## rhombohedral Mo₄As₂P₂S₉O₃ (space group R3m, No. 160), absolute temperature 300 K
ML-r²SCAN+U results
lattice thermal conductivity (c): 1.1 W/(m K)

## monoclinic Li₃TmMoO₄F₄ (space group Cc, No. 9), absolute temperature 300 K
ML-r²SCAN results
lattice thermal conductivity (c): 2.4 W/(m K)

## La2MnMoO6 (space group P21/c), at 300 K
ML-r²SCAN+U results
lattice thermal conductivity (c): 4 W/(m K)

## orthorhombic SrRh₂O₄ (space group Pmmn, No. 59), absolute temperature 300 K
ML-r²SCAN+U results
lattice thermal conductivity (c): 16 W/(m K)

## tetragonal Al₂NAs (space group P4̄m2, No. 115), absolute temperature 300 K
ML-r²SCAN+rVV10 results
lattice thermal conductivity (c): 43 W/(m K)

## orthorhombic Gd₃HfO₅N (space group Cmc2₁, No. 36), absolute temperature 300 K
ML-r²SCAN results
lattice thermal conductivity (c): 5 W/(m K)

## triclinic AgP₃O₉ (space group P1̄, No. 2), absolute temperature 300 K
ML-r²SCAN results
lattice thermal conductivity (c): 2.4 W/(m K)

## rhombohedral MgTi₄(AsO₄)₆ (space group R3̄, No. 148), absolute temperature 300 K
ML-r²SCAN results
lattice thermal conductivity (c): 2.6 W/(m K)

## orthorhombic Sr₇BeZnSb₃As₅ (space group Cmc2₁, No. 36), absolute temperature 300 K
ML-r²SCAN+rVV10 results
lattice thermal conductivity (c): 1.4 W/(m K)

## Al8CON6 (space group Pmn21), at 300 K
ML-r²SCAN results
lattice thermal conductivity (c): 120 W/(m K)

## orthorhombic Mg₄Be₃HgTe₈ (space group Ccce, No. 68), absolute temperature 300 K
ML-r²SCAN+rVV10 results
lattice thermal conductivity (c): 1.7 W/(m K)

## rhombohedral Sr₃YRhO₆ (space group R3̄c, No. 167), absolute temperature 300 K
ML-r²SCAN results
lattice thermal conductivity (c): 8 W/(m K)